At the ML-r²SCAN+rVV10 level, Cs6Re4Br15N5O2 in I4/mmm shows a bulk modulus of 16.7 GPa.
At the ML-r²SCAN+D4 level, ReS2Cl2 in P-1 shows a bulk modulus of 23.3 GPa.
According to ML-r²SCAN+rVV10, Ra3Y10Cr2O21 in R-3 has a bulk modulus of 138 GPa.
According to ML-r²SCAN, SiRuP in P-62m has a bulk modulus of 199 GPa.
According to ML-r²SCAN+rVV10, Ca3NbO5 in C2/m has a bulk modulus of 128 GPa.
At the ML-r²SCAN level, ThCo2C in R-3m shows a bulk modulus of 159 GPa.
At the ML-r²SCAN level, NdScCr2B8 in Amm2 shows a bulk modulus of 201 GPa.
At the ML-r²SCAN+rVV10 level, Ca2AuP in R-3m shows a bulk modulus of 45.3 GPa.
According to ML-r²SCAN, CuSc3O6 in Pna21 has a bulk modulus of 171 GPa.
At the ML-r²SCAN+rVV10 level, FrAs4O6At in P6/mmm shows a bulk modulus of 37.7 GPa.
According to ML-r²SCAN, AgPd2Se2 in Ibam has a bulk modulus of 92 GPa.
According to ML-r²SCAN, YMg8In4GaFe in P21/m has a bulk modulus of 50.6 GPa.